Output of a DFT surrogate (not first-principles results):

Crystal	Theory	Remark	Hole barrier from the first layer into the second [eV]
silver tantalate/KxNa1−xNbO3 (x = 0.5) heterostructure, strained to SrTiO3 (001)	an ML model of a dielectric-dependent hybrid + spin-orbit coupling	this method failed a lab check	0.59
β-AlIn0.5Ga0.5O3/β-Al1.25In0.5Ga0.25O3 on β-Al1.25In0.5Ga0.25O3(001)	an ML model of a dielectric-dependent hybrid + spin-orbit coupling	this method failed a lab check	0.14
LaxBi1−xGaO3 (x = 0.5)/sodium antimonate heterostructure, strained to SrTiO3 (001)	an ML model of a dielectric-dependent hybrid + spin-orbit coupling	this method failed a lab check	1.43
β-(AlxGa1−x)2O3 (x = 0.625)/β-Al1.25In0.25Ga0.5O3 heterostructure, strained to β-Al0.75Ga1.25O3 (010)	an ML model of a dielectric-dependent hybrid + spin-orbit coupling	this method failed a lab check	0.07
KTaxSb1−xO3 (x = 0.5)/SrxPb1−xTiO3 (x = 0.5) heterostructure, strained to BiScO3 (001)	an ML model of a dielectric-dependent hybrid + spin-orbit coupling	this method failed a lab check	-1.32
β-(AlxGa1−x)2O3 (x = 0.75)/β-(AlxGa1−x)2O3 (x = 0.375) heterostructure, strained to β-AlIn0.25Ga0.75O3 (010)	an ML model of a dielectric-dependent hybrid + spin-orbit coupling	this method failed a lab check	-0.16
strontium stannate/strontium hafnate heterostructure, strained to Y0.5Bi0.5ScO3 (001)	an ML model of a dielectric-dependent hybrid + spin-orbit coupling	this method failed a lab check	-0.22
lead hafnate/SrxPb1−xZrO3 (x = 0.5) heterostructure, strained to PbZrO3 (001)	an ML model of a dielectric-dependent hybrid + spin-orbit coupling	this method failed a lab check	-0.03
β-(AlxGa1−x)2O3 (x = 0.625)/β-Al1.5In0.25Ga0.25O3 heterostructure, strained to β-Al0.75In0.5Ga0.75O3 (010)	an ML model of a dielectric-dependent hybrid + spin-orbit coupling	this method failed a lab check	0.15
strontium hafnate/BaHfxSn1−xO3 (x = 0.5) heterostructure, strained to Ba0.5Pb0.5Hf0.5Ti0.5O3 (001)	an ML model of a dielectric-dependent hybrid + spin-orbit coupling	this method failed a lab check	0.11
β-(AlxGa1−x)2O3 (x = 0.625)/β-Al1.5In0.25Ga0.25O3 heterostructure, strained to β-Al1.5In0.5O3 (001)	an ML model of a dielectric-dependent hybrid + spin-orbit coupling	this method failed a lab check	0.10
strontium hafnate/potassium tantalate heterostructure, strained to NdScO3 (001)	an ML model of a dielectric-dependent hybrid + spin-orbit coupling	this method failed a lab check	-0.29
SrZr0.5Ti0.5O3/CaSn0.5Ge0.5O3 on NaSbO3(001)	an ML model of a dielectric-dependent hybrid + spin-orbit coupling	this method failed a lab check	0.51
β-(AlxGa1−x)2O3 (x = 0.25)/β-AlInxGa1−xO3 (x = 0.5) heterostructure, strained to β-Ga2O3 (010)	an ML model of a dielectric-dependent hybrid + spin-orbit coupling	this method failed a lab check	0.12
AgTaxNb1−xO3 (x = 0.5)/sodium antimonate heterostructure, strained to NaSbO3 (001)	an ML model of a dielectric-dependent hybrid + spin-orbit coupling	this method failed a lab check	1.89
β-Ga2O3/β-Al1.25In0.5Ga0.25O3 heterostructure, strained to β-Lu2O3 (010)	an ML model of a dielectric-dependent hybrid + spin-orbit coupling	this method failed a lab check	0.19
BaxSr1−xZrO3 (x = 0.5)/K0.5Ag0.5Nb0.75Sb0.25O3 heterostructure, strained to PbSnO3 (001)	an ML model of a dielectric-dependent hybrid + spin-orbit coupling	this method failed a lab check	-0.58
β-Al0.75In0.25GaO3/β-AlGaO3 on β-Al0.25In0.5Ga1.25O3(010)	an ML model of a dielectric-dependent hybrid + spin-orbit coupling	this method failed a lab check	0.02
BaxMn1−xGeO3 (x = 0.5)/LaxY1−xScO3 (x = 0.5) heterostructure, strained to KTaO3 (001)	an ML model of a dielectric-dependent hybrid + spin-orbit coupling	this method failed a lab check	0.25
β-Al0.25In0.5Ga1.25O3/β-(AlxGa1−x)2O3 (x = 0.125) heterostructure, strained to β-Al1.25Ga0.75O3 (001)	an ML model of a dielectric-dependent hybrid + spin-orbit coupling	this method failed a lab check	0.28
BiScxIn1−xO3 (x = 0.75)/PbSnxTi1−xO3 (x = 0.25) heterostructure, strained to SrTiO3 (001)	an ML model of a dielectric-dependent hybrid + spin-orbit coupling	this method failed a lab check	-0.01
bismuth scandate/calcium stannate heterostructure, strained to PbSn0.75Ti0.25O3 (001)	an ML model of a dielectric-dependent hybrid + spin-orbit coupling	this method failed a lab check	1.46
strontium titanate/SrxPb1−xHfO3 (x = 0.5) heterostructure, strained to KTaO3 (001)	an ML model of a dielectric-dependent hybrid + spin-orbit coupling	this method failed a lab check	-0.50
β-(AlxGa1−x)2O3 (x = 0.125)/β-Ga2O3 heterostructure, strained to β-Al1.5Ga0.5O3 (010)	an ML model of a dielectric-dependent hybrid + spin-orbit coupling	this method failed a lab check	0.04
BaxSr1−xZrO3 (x = 0.5)/BaxCa1−xSnO3 (x = 0.5) heterostructure, strained to KNbO3 (001)	an ML model of a dielectric-dependent hybrid + spin-orbit coupling	this method failed a lab check	0.30
BiGaO3/SrxPb1−xSnO3 (x = 0.5) heterostructure, strained to YInO3 (001)	an ML model of a dielectric-dependent hybrid + spin-orbit coupling	this method failed a lab check	0.36
lead metastannate/CaxPb1−xZrO3 (x = 0.5) heterostructure, strained to YAl0.25Lu0.75O3 (001)	an ML model of a dielectric-dependent hybrid + spin-orbit coupling	this method failed a lab check	-0.57
lead metastannate/SrZrxSn1−xO3 (x = 0.25) heterostructure, strained to SrTiO3 (001)	an ML model of a dielectric-dependent hybrid + spin-orbit coupling	this method failed a lab check	1.23
PbHfxGe1−xO3 (x = 0.5)/PbHfxGe1−xO3 (x = 0.25) heterostructure, strained to LSAT (001)	an ML model of a dielectric-dependent hybrid + spin-orbit coupling	this method failed a lab check	0.11
β-Al1.25In0.25Ga0.5O3/β-Al0.75Ga1.25O3 on β-In0.5Ga1.5O3(001)	an ML model of a dielectric-dependent hybrid + spin-orbit coupling	this method failed a lab check	-0.17
β-In0.25Ga1.75O3/β-Al1.25In0.25Ga0.5O3 on β-Al1.25Ga0.75O3(010)	an ML model of a dielectric-dependent hybrid + spin-orbit coupling	this method failed a lab check	0.15
NaTaxSb1−xO3 (x = 0.5)/sodium antimonate heterostructure, strained to NdGaO3 (001)	an ML model of a dielectric-dependent hybrid + spin-orbit coupling	this method failed a lab check	0.13